Estimated by a model fitted to DFT

orthorhombic PtSi(100) deposited on orthorhombic BaGeO3(001) / estimated r2SCAN+rVV10 (remark: this method failed a lab check: work of separation) / work of separation: 1.01 J/m²
cubic HoTe(100) deposited on tetragonal Hf2Si(001) / estimated r2SCAN+rVV10 / work of separation: 2.13 J/m²
cubic TaN(100) deposited on orthorhombic TlI(001) / estimated r2SCAN+rVV10 (remark: this method failed a lab check: work of separation) / work of separation: 0.78 J/m²
cubic CeO2(111) deposited on 4H-CdBr2(0001) [4H polytype] / estimated r2SCAN+rVV10 / work of separation: 0.33 J/m²
Pm-3m ThRh3(111) on Cmcm CaSO4(010) / estimated r2SCAN+rVV10 (remark: this method failed a lab check: work of separation) / work of separation: 0.68 J/m²
B2 ErMg(110) deposited on fcc Al(111) / estimated r2SCAN+rVV10 / work of separation: 2.26 J/m²
B2 ErMg(111) deposited on hexagonal Na3Sb(0001) / estimated r2SCAN+rVV10 (remark: this method failed a lab check: work of separation) / work of separation: 1.13 J/m²
L12 CuAu3(100) deposited on tetragonal CdSnAs2(100) / estimated r2SCAN+rVV10 (remark: this method failed a lab check: work of separation) / work of separation: 1.66 J/m²
Fm-3m Ca(110) on P6/mmm YSi2(10-11) / estimated r2SCAN+rVV10 / work of separation: 1.53 J/m²
Im-3m Cr(100) on P63/mmc MoTe2(0001) / estimated r2SCAN+rVV10 (remark: this method failed a lab check: work of separation) / work of separation: 1.1 J/m²
cubic PtSn2(111) deposited on body-centered tetragonal In(110) / estimated r2SCAN+rVV10 / work of separation: 1.09 J/m²
L-Mg2NF(001) deposited on tetragonal ZrO2(001) / estimated r2SCAN+rVV10 / work of separation: 0.95 J/m²
cubic Fe(110) deposited on tetragonal Ta2Se(001) / estimated r2SCAN+rVV10 / work of separation: 1.31 J/m²
R-3c Ni3C(01-12) on Pm-3m VTc(100) / estimated r2SCAN+rVV10 / work of separation: 5.37 J/m²
orthorhombic Ag2BaSnSe4(010) deposited on cubic GaAs(111)A / estimated r2SCAN+rVV10 / work of separation: 0.97 J/m²
Si-terminated Ti3SiC2(0001) (312 MAX structure)/Y(0001) interface / estimated r2SCAN+rVV10 (remark: this method has passed no lab check, and failed one on pairs that react) / work of separation: 3.82 J/m²
orthorhombic Cr3C2(001) deposited on NaCl-type ThGe(100) / estimated r2SCAN+rVV10 / work of separation: 3.15 J/m²
tetragonal GeO2(101) deposited on rhombohedral SmSI(0001) / estimated r2SCAN+rVV10 / work of separation: 0.19 J/m²
P63/mmc Zr3Al3C5(0001) on Cmcm YGe3(010) / estimated r2SCAN+rVV10 / work of separation: 2.76 J/m²
Fd-3m LaRu2(111) on Fd-3m ZrMo2(111) / estimated r2SCAN+rVV10 / work of separation: 4.81 J/m²
P4/mmm NbRu(110) on P63/mmc InGaO3(0001) / estimated r2SCAN+rVV10 (remark: this method failed a lab check: work of separation) / work of separation: 2.78 J/m²
V-terminated VB2(0001) (aluminium diboride structure)/Y(0001) interface / estimated r2SCAN+rVV10 (remark: this method has passed no lab check, and failed one on pairs that react) / work of separation: 3.28 J/m²
hexagonal Ti2AlC(0001) deposited on cubic LaSn3(111) / estimated r2SCAN+rVV10 / work of separation: 3.05 J/m²
Si3N4(10−10) (α-silicon nitride structure)/Hf(0001) interface / estimated r2SCAN+rVV10 (remark: this method failed its lab check) / work of separation: 3.46 J/m²
Fd-3m Si(110) on Cmc21 Ge2ON2(110) / estimated r2SCAN+rVV10 / work of separation: 2.24 J/m²
cubic Co2MnSi(111) deposited on cubic ZrRu(111) / estimated r2SCAN+rVV10 / work of separation: 4.39 J/m²
Si-terminated Mo5Si3(110) (W5Si3 structure)/Au(001) interface / estimated r2SCAN+rVV10 (remark: this method has passed no lab check, and failed one on pairs that react) / work of separation: 2.38 J/m²
α-Pt2Si(100) deposited on orthorhombic NiSi(111) / estimated r2SCAN+rVV10 / work of separation: 3.06 J/m²
Cmcm YSi(111) on Fm-3m RbCl(100) / estimated r2SCAN+rVV10 (remark: this method failed a lab check: work of separation) / work of separation: 0.4 J/m²
orthorhombic GeAsSe(001) deposited on orthorhombic antiperovskite Sr3SiO(010) / estimated r2SCAN+rVV10 / work of separation: 0.75 J/m²
BaO-terminated BaSnO3(001) (cubic perovskite structure)/Al(001) interface / estimated r2SCAN+rVV10 (remark: this method failed a lab check: a work of adhesion's change between two substrates) / work of separation: 1.08 J/m²
P6/mmm YB2(11-20) on Cmcm YSi(001) / estimated r2SCAN+rVV10 / work of separation: 2.18 J/m²